Predictions of a model fitted to DFT for materials that may not exist

When monolayer HfSe2 on IrTe2 is calculated with ML-r2SCAN+rVV10 with HSE06 band edges (remark: this method failed a lab check), the electron barrier is 0.3 eV.
We ran ML-r2SCAN+rVV10 with HSE06 band edges on the Sb(0001)/BiOI monolayer contact (remark: this method failed a lab check) and found that its electron barrier is -0.3 eV.
When the PtTe/InSe monolayer contact is calculated with ML-r2SCAN+rVV10 with HSE06 band edges (remark: this method failed a lab check), the electron barrier is 0.7 eV.
We ran ML-r2SCAN+rVV10 with HSE06 band edges on the Ir(111)/SnS monolayer contact (remark: this method failed a lab check) and found that its electron barrier is 1.0 eV.
When the IrO2(110)/WSi2N4 monolayer contact is calculated with ML-r2SCAN+rVV10 with HSE06 band edges (remark: this method failed a lab check), the electron barrier is 2.2 eV.
When the Ti2CCl2/MoSSe monolayer (Se side down) contact is calculated with ML-r2SCAN+rVV10 with HSE06 band edges (remark: this method failed a lab check), the electron barrier is 1.1 eV.
We ran ML-r2SCAN+rVV10 with HSE06 band edges on monolayer PbI2 on RuO2(110) (remark: this method failed a lab check) and found that its electron barrier is 1.2 eV.
When the Ru(10-11)/TiS3 monolayer contact is calculated with ML-r2SCAN+rVV10 with HSE06 band edges (remark: this method failed a lab check), the electron barrier is 0.0 eV.
When monolayer PtTe2 on TiS2 is calculated with ML-r2SCAN+rVV10 with HSE06 band edges (remark: this method failed a lab check), the electron barrier is 1.0 eV.
When monolayer PtS2 on RhTe2 is calculated with ML-r2SCAN+rVV10 with HSE06 band edges (remark: this method failed a lab check), the electron barrier is 0.9 eV.
When the Pt(110)/TiS3 monolayer contact is calculated with ML-r2SCAN+rVV10 with HSE06 band edges (remark: this method failed a lab check), the electron barrier is 0.2 eV.
We ran ML-r2SCAN+rVV10 with HSE06 band edges on the Zn(10-10)/PtS2 monolayer contact (remark: this method failed a lab check) and found that its electron barrier is 0.8 eV.